Predictions of a model fitted to DFT.

With ML-r²SCAN, we obtain for CuPd4 (I4/mmm, No. 139) a states at Fermi level with spin-orbit coupling of 1.22 per eV per atom.
With ML-r²SCAN, we obtain for CaCu4B4 (P4_2/n, No. 86) a density of 5.55 g/cm³.
Calculations on C20H16Cl2Ge4O8Pt (P-1, No. 2) with ML-r2SCAN+rVV10 shifted to the HSE06 gap yield a Abbe number of 19.7.
With ML-r2SCAN+rVV10, we obtain for Bi2Te2S (R-3m, No. 166) (at 300 kelvin) a lattice thermal conductivity (c) of 0.75 W/(m K).
With ML-r2SCAN+rVV10, we obtain for Ba5Hf4O13 (I4/mmm, No. 139) an estimated least direct gap with spin-orbit coupling of 4.18 eV.
With ML-GGA-PBEsol, we obtain for HfFeAl4N6 (R3m, No. 160) a lead of parallel spins over the best other order of -69 meV per magnetic atom.
Calculations on KBeCoCl5 (C2/c, No. 15) with ML-r2SCAN+U+rVV10 yield a mean field temperature of 3.0 K.
Calculations on calcium tantalum oxynitride (P2_1/c, No. 14) with ML-r2SCAN+U shifted to the HSE06 gap yield an onset of direct absorption at 10 per μm of 3.00 eV.
Calculations on K2Ga2Se3SO16 (C2/m, No. 12) with ML-HSE yield an estimated least direct gap of 5.37 eV.
Calculations on Nb6CrPd (Pm-3, No. 200) with ML-r²SCAN yield a size of the spin polarisation at Fermi level of 0.7 %.
With ML-r2SCAN with HSE06 band edges, we obtain for MoP on Ge(001) (remark: this method failed a lab check) a hole barrier of 0.06 eV.
Calculations on AlIn3Sb2P2 (I-42m, No. 121) with ML-r²SCAN yield a hole polaron binding of 6.7 meV.